Estimated by a model fitted to DFT

ZrSiO4 (space group I41/amd), Zn occupying one Si site and the Li_i defect on neighbouring sites by ML-predicted HSE06 -> binding energy at E_F = mid-gap 1.25 eV
HfO2 (space group Pca21), P at a site normally held by O and interstitial O on neighbouring sites by ML-HSE06 -> binding energy (positive if they attract) (P_O(-1) + O_i(-2) → P_O–O_i(-3)) 0.26 eV